Surrogate-model predictions

| Compound | Theory | Remark | Work of separation [J/m²] |
|---|---|---|---|
| HfSi(001) covered by AlTi₄N₃(0001) | ML-estimated r2SCAN+rVV10 | - | 3.7 |
| R3c BiAlO3(11-20) on Pna21 ZnSiN2(010) | ML-estimated r2SCAN+rVV10 | - | 2 |
| Pm-3m CoAl(110) on P63/mmc CuScO2(11-20) | ML-estimated r2SCAN+rVV10 | this method failed a lab check: work of separation | 1.5 |
| C2/m NbTe2(20-1) on C2 Ni5Ge3(110) | ML-estimated r2SCAN+rVV10 | - | 1.3 |
| SnTe(100) covered by ThOSe(001) | ML-estimated r2SCAN+rVV10 | - | 0.3 |
| Y₂C(0001) covered by WC(10-11) | ML-estimated r2SCAN+rVV10 | - | 2.8 |
| Pm-3m YZn(100) on P63/mmc Ru(0001) | ML-estimated r2SCAN+rVV10 | - | 3.8 |
| P42/nmc HfO2(100) on F-43m LuNiSb(110) | ML-estimated r2SCAN+rVV10 | - | 2.1 |